Estimates for ideal, clean interfaces

compound	functional	remark	work of separation [J m⁻²]
RbCaF3(100) on a Ge(100) substrate	surrogate r2SCAN+rVV10	-	0.44
Pnma ZrGe(001) on Pbam Ti9Se2(100)	surrogate r2SCAN+rVV10	-	3.3
SrTl(111) on a Ta5Ge3(110) substrate	surrogate r2SCAN+rVV10	-	2.1
RuAl(110) on a Zr3Al3C5(0001) substrate	surrogate r2SCAN+rVV10	-	3.48
Pnma PdGe(111) on I4/mmm Ba2ZrS4(001)	surrogate r2SCAN+rVV10	this method failed a lab check: work of separation	0.96
V(110) on a Nb3Pt(110) substrate	surrogate r2SCAN+rVV10	-	4.92
P213 PdGa(100) on Pnna GeAsSe(001)	surrogate r2SCAN+rVV10	this method failed a lab check: work of separation	0.77
YF3(010) on a cubic ZnS(110) substrate	surrogate r2SCAN+rVV10	-	0.28
Re(0001) on TiC(001) (rock salt structure)	surrogate r2SCAN+rVV10	this method has passed no lab check, and failed one on pairs that react	3.98
TiSi2(021) (Cmcm) on a CuBSe2(101) substrate	surrogate r2SCAN+rVV10	this method failed a lab check: work of separation	1.61
ZnGa2S4(100) on a SrSb2O6(10-12) substrate	surrogate r2SCAN+rVV10	-	0.98
P21/c Pd7Se2(10-1) on Im-3m W(110)	surrogate r2SCAN+rVV10	-	4.41
TiSi(210) on an InI(010) substrate	surrogate r2SCAN+rVV10	this method failed a lab check: work of separation	0.83
trigonal Si3N4(10-10) on a BaSiN2(010) substrate	surrogate r2SCAN+rVV10	-	2.3
Ti2C(100) on a CaBr2(010) substrate	surrogate r2SCAN+rVV10	this method failed a lab check: work of separation	0.56
Bi2Ir2O7(100) on a K2Se3(010) substrate	surrogate r2SCAN+rVV10	this method failed a lab check: work of separation	1.18
Ni2Ge(101) on a SrAl4O7(100) substrate	surrogate r2SCAN+rVV10	this method failed a lab check: work of separation	0.74
I4/m Ti5Se4(110) on Fm-3m Rb2SnCl6(100)	surrogate r2SCAN+rVV10	this method failed a lab check: work of separation	0.37
Ir(111) on a Nb3Sn(110) substrate	surrogate r2SCAN+rVV10	-	5.83
TaNi2(110) on a ZrSi(010) substrate	surrogate r2SCAN+rVV10	-	3.81
Fm-3m Mg2Si(110) on R-3 MnTiO3(0001)	surrogate r2SCAN+rVV10	-	1.52
Cmcm TaB(010) on R-3 Mo3Te4(10-11)	surrogate r2SCAN+rVV10	-	2.8
Ba4Sb2O(001) on a monoclinic BiVO4(010) substrate	surrogate r2SCAN+rVV10	-	1.03
Pm-3m YPt3(110) on Pna21 ZnCl2(010)	surrogate r2SCAN+rVV10	this method failed a lab check: work of separation	1.58